CaNd2Se4 exhibits an ML-estimated effective mass of electrons of 0.34 m₀.